These calculated values have been blurred a little, so none is exact.

Question: For diffusion of nickel-site tantalum via nickel vacancies in Ni (Fm-3m, #225, fcc), what is the energy required to form a vacancy in approximate r2SCAN meta-GGA? Answer: 1.28 eV.
For a system consisting of diffusion of iridium-site tantalum via iridium vacancies in Ir (Fm-3m, #225, fcc), the approximate r2SCAN meta-GGA energy required to form a vacancy is about 1.91 eV.
Approximate r2SCAN meta-GGA puts the energy required to form a vacancy for diffusion of gold-site silver via gold vacancies in Au (Fm-3m, #225, fcc) at about 0.89 eV.
Our approximate r2SCAN meta-GGA estimate of the energy required to form a vacancy for Nb migration by the vacancy mechanism in Au (Fm-3m, fcc, on Au's site, paired with a vacancy of Au) is about 0.99 eV.
The energy required to form a vacancy for diffusion of nickel-site molybdenum via nickel vacancies in Ni (Fm-3m, #225, fcc), according to approximate r2SCAN meta-GGA, is 1.1 eV.
Based on approximate r2SCAN meta-GGA, the energy required to form a vacancy for diffusion of nickel-site titanium via nickel vacancies in Ni (Fm-3m, #225, fcc) is estimated at about 1.79 eV.
For the energy required to form a vacancy for diffusion of copper-site tungsten via copper vacancies in Cu (Fm-3m, #225, fcc), the approximate r2SCAN meta-GGA value is about 1.30 eV.
Approximate r2SCAN meta-GGA predicts the energy required to form a vacancy for diffusion of aluminum-site silicon via aluminum vacancies in Al (Fm-3m, #225, fcc) to be 1.00 eV.
With approximate r2SCAN meta-GGA, the energy required to form a vacancy for diffusion of aluminum-site chromium via aluminum vacancies in Al (Fm-3m, #225, fcc) (remark: The lowest form has the vacancy as far from the guest as the definition allows, so they may repel, and be kept together only by the definition) is 0.8 eV.
Q: What is the approximate r2SCAN meta-GGA energy required to form a vacancy for diffusion of molybdenum-site magnesium via molybdenum vacancies in Mo (Im-3m, #229, bcc)? A: 3.29 eV.
The approximate r2SCAN meta-GGA data give the energy required to form a vacancy for diffusion of ruthenium-site zirconium via ruthenium vacancies in Ru (P6<sub>3</sub>/mmc, #194, hcp) as 2.30 eV.
Approximate r2SCAN meta-GGA puts the energy required to form a vacancy for diffusion of aluminum-site zirconium via aluminum vacancies in Al (Fm-3m, #225, fcc) at 1.03 eV.
Within approximate r2SCAN meta-GGA, the energy required to form a vacancy for diffusion of tungsten-site platinum via tungsten vacancies in W (Im-3m, #229, bcc) comes to 3.69 eV.
